Calculated results with some random noise added

Calculations on a Si–C defect pair (Si_{Al}–C_{O}) in alpha-alumina (R-3c) with approximate HSE06 yield a binding energy (positive = bound) for C_{O}⁺¹ + Si_{Al}⁺¹ ⇌ (C_{O}–Si_{Al})⁺² of 0.24 eV. With approximate HSE06, we obtain for Ge on Si's site next to P on Si's site in 4H-SiC (P63mc) a binding energy (positive = bound) for neutral pair from neutral constituents of -0.08 eV. With approximate HSE06, we obtain for a Sc–B defect pair (Sc_{Al}–B_{Al}) in wurtzite aluminum nitride (P6_3mc) a binding energy (positive = bound) for Fermi level at the conduction band minimum of 0.24 eV. With approximate HSE06, we obtain for a F–As defect pair (F_{i}–As_{N}) in wurtzite gallium nitride (P6_3mc) (remark: As_N–F_i can rearrange into a lower defect; F_i can rearrange into a lower defect) a binding energy (positive = bound) for As_{N}⁰ + F_{i}⁻¹ ⇌ (As_{N}–F_{i})⁻¹ of 0.12 eV. With approximate HSE06, we obtain for a vacancy of O next to interstitial H in monoclinic HfO2 (P21/c) a binding energy (positive = bound) for V_{O}⁰ + H_{i}⁻¹ ⇌ (V_{O}–H_{i})⁻¹ of 0.38 eV. Calculations on a P–Nb defect pair (P_{S}–Nb_{Mo}) in 2H-molybdenum disulfide with approximate HSE06 yield a binding energy (positive = bound) for Fermi level at the conduction band minimum of -0.14 eV. With approximate HSE06, we obtain for a B–As defect pair (B_{Ga}–As_{Ga}) in cubic gallium arsenide a binding energy (positive = bound) for As_{Ga}⁰ + B_{Ga}⁰ ⇌ (As_{Ga}–B_{Ga})⁰ of 0.14 eV. With approximate HSE06, we obtain for a Ge–F defect pair (Ge_{Si}–F_{O}) in alpha-quartz silica (P3_221) (remark: the host may rearrange around F_O(0)) a binding energy (positive = bound) for neutral pair from neutral constituents of 1.74 eV.